Estimated by a model fitted to DFT

molybdenum mononitride (10-10)/Cs2Se3(010) stack / ML-estimated r²SCAN+rVV10 (remark: this method failed a lab check: work of separation) / work of separation per unit area 0.92 J/m2